At the ML-r2SCAN+rVV10 level, a Sn(100)/AlPO<sub>4</sub>(10−12) stack (remark: this method failed a lab check) shows a W<sub>sep</sub> of 0.3 J m⁻².
At the ML-r2SCAN+rVV10 with HSE06 band edges level, Ca<sub>4</sub>As<sub>2</sub>O(001) contacted by AuSn(10-11) (remark: this method failed a lab check) shows an electron injection barrier of 1.0 eV.
At the ML-r2SCAN and r2SCAN+rVV10 level, CuCrAs<sub>2</sub>S<sub>6</sub> in P2<sub>1</sub>/c, monoclinic shows a static dielectric constant ε<sub>0</sub> of 12.
According to ML-HSE06 hybrid DFT, a Co<sub>V</sub> center in GdMn<sub>3</sub>V<sub>4</sub>O<sub>12</sub> in R-3, rhombohedral (remark: further charges may be stable) has a trap level E<sub>t</sub> − E<sub>v</sub> (-/0) of 0.5 eV.
According to ML-r2SCAN meta-GGA, the (010) surface of Cs4In3Ga3Ag2Te12 in P-1 has a specific surface energy of 0.2 J m⁻².
According to ML-r2SCAN+rVV10 with HSE06 band edges, a Mg(0001)/Ti-terminated PbTiO<sub>3</sub>(100) stack has an electron injection barrier of 0.3 eV.
At the ML-r2SCAN+rVV10 level, the antimony–yttrium anti-site defect pair in Y<sub>3</sub>AlSb<sub>4</sub> in R3m, rhombohedral (charge: 0) shows a ΔE for site exchange of a nearby atom pair of 3.5 eV.
According to ML-r2SCAN+rVV10, Tl<sub>2</sub>SeCl<sub>6</sub> in Fm-3m, cubic has an electron effective mass of 0.5 mₑ.
At the ML-r2SCAN+rVV10 level, TiTc(110) grown on TlSe(110) (remark: this method failed a lab check) shows a W<sub>sep</sub> of 2.3 J m⁻².
According to ML-r2SCAN with hybrid band edges, the Si<sub>0.9</sub>B<sub>0.1</sub>O<sub>1.95</sub>/GaP heterojunction (remark: a learned potential made the glass; this method failed a lab check) has a conduction band offset (Si<sub>0.9</sub>B<sub>0.1</sub>O<sub>1.95</sub> relative to GaP) of 3.5 eV.
At the ML-r2SCAN meta-GGA level, Fe in Ru at 400 K shows a free energy of grain boundary segregation of -0.3 eV.
According to ML-r2SCAN with hybrid band edges, the Si<sub>0.8</sub>Hf<sub>0.2</sub>O<sub>1.71</sub>N<sub>0.19</sub>/GaN heterojunction (remark: a learned potential made the glass; this method failed a lab check) has a conduction band offset (Si<sub>0.8</sub>Hf<sub>0.2</sub>O<sub>1.71</sub>N<sub>0.19</sub> relative to GaN) of 3.4 eV.